Estimated by a model fitted to DFT

We ran estimated HSE06 on Cl on O's site next to Ta on Be's site in wurtzite BeO and found that its charge-neutral pair binding energy is 3.28 eV.
We ran surrogate HSE06 on Ti on the W site beside Li on the W site in bulk 2H-WS2 and found that its energy released by the reaction Li_W(0) + Ti_W(-1) → Li_W–Ti_W(-1) is 0.85 eV.
When the 1NN complex of one B atom in place of a host Hf atom with the Mg-on-Hf substitution in polar orthorhombic HfO2 is calculated with ML-predicted HSE06, the fixed-charge binding energy for B_Hf(-2) + Mg_Hf(-2) → B_Hf–Mg_Hf(-4) is -0.26 eV.
When the Fe_Si-Sr_Si pair in alpha-quartz SiO2 in P3221 is calculated with estimated HSE06, the binding energy with the Fermi level at mid-gap is -0.58 eV.
When the B_Ga-Na_i complex in alpha-GaN is calculated with ML-estimated HSE06, the binding energy (positive if they attract) (between neutral defects) is 0.26 eV.
When a nearest-neighbor pair of a K_i interstitial and substitutional Zr on the Ti sublattice in anatase TiO2 is calculated with ML-HSE06, the binding energy for Zr_Ti(0) + K_i(+1) → Zr_Ti–K_i(+1) is -0.05 eV.
When sodium substituting for boron paired with a chromium atom at an interstitial site in h-BN in P63/mmc is calculated with surrogate HSE06, the binding energy (positive if they attract) (between neutral defects) is 6.04 eV.
We ran ML-HSE06 on a complex of an oxygen vacancy and an iron atom at an interstitial site in cuprite Cu2O and found that its complex binding energy with E_F at the valence band's top is 0.66 eV.
When a complex of bismuth replacing a carbon atom and phosphorus at a silicon site in 4H-SiC in P63mc is calculated with surrogate HSE06, the E_B (neutral) is 1.94 eV.
When As on O's site next to Hf on Zr's site in monoclinic ZrO2 in P21/c is calculated with ML-HSE06, the binding energy (positive if they attract) (Fermi level at mid-gap) is 0.02 eV.
When the Cd_Al substitutional defect immediately neighbouring substitutional Re on the Al site in α-Al2O3 is calculated with estimated HSE06, the binding energy for E_F pinned at mid-gap is 0.62 eV.
We ran ML-estimated HSE06 on F in place of one As atom next to a Si atom occupying an As site in zinc-blende GaAs and found that its complex binding energy for total charge +1 is 0.65 eV.
When interstitial Li beside Te replacing a Si atom in silicon is calculated with surrogate HSE06, the binding energy at E_F = the valence band's top is -0.74 eV.
We ran estimated HSE06 on S substituting for N next to Sn at an Al site in w-AlN and found that its binding energy (positive if they attract) (S_N(+1) + Sn_Al(-1) → S_N–Sn_Al(0)) is 1.12 eV.
When a hydrogen interstitial next to a sodium interstitial in bixbyite In2O3 in Ia-3 is calculated with ML-predicted HSE06, the binding energy when E_F lies at mid-gap is -0.21 eV.
When the nearest-neighbour pair of an extra N atom between lattice sites and Ti on the Ga sublattice in InGaZnO4 in P2/m (an ordered alloy) is calculated with ML-estimated HSE06, the energy lowering upon pairing, Ti_Ga(+1) + N_i(+1) → Ti_Ga–N_i(+2) is -0.22 eV.
We ran ML-estimated HSE06 on a complex of a Nb atom occupying a Ga site and a Cl interstitial in monoclinic Ga2O3 and found that its fixed-charge binding energy (q = +1) is 0.62 eV.
When a nearest-neighbor pair of interstitial Cu and Al in place of one W atom in 2H-WSe2 is calculated with ML-predicted HSE06, the charge-neutral pair binding energy is 1.78 eV.
When the first-neighbour pair formed by P substituting for C and substitutional Y on the C site in cubic diamond (C) is calculated with ML-estimated HSE06, the reaction energy gain for P_C(+1) + Y_C(+1) → P_C–Y_C(+2) is -0.29 eV.
When one Ni atom in an interstitial position and Fe occupying one Ga site on neighbouring sites in zinc-blende GaP is calculated with ML-estimated HSE06, the energy gain upon Fe_Ga(0) + Ni_i(0) → Fe_Ga–Ni_i(0) is 0.49 eV.
We ran ML-predicted HSE06 on the first-neighbour pair formed by the Zr_Mg substitutional defect and Ca substituting for Mg in B1 MgO and found that its binding energy (positive if they attract) (Ca_Mg(0) + Zr_Mg(+1) → Ca_Mg–Zr_Mg(+1)) is 0.07 eV.
When interstitial Mn next to interstitial O in Si2N2O in Cmc21 is calculated with ML-estimated HSE06, the defect-pair binding energy for Mn_i(+1) + O_i(0) → Mn_i–O_i(+1) is 2.59 eV.
When Fe on Al's site next to interstitial O in zinc-blende AlAs is calculated with surrogate HSE06, the binding energy of the neutral pair is 0.22 eV.
When a single K atom replacing Si and the Na interstitial on neighbouring sites in hafnon, HfSiO4 is calculated with ML-predicted HSE06, the binding energy of the complex formed via K_Si(-1) + Na_i(+1) → K_Si–Na_i(0) is 1.34 eV.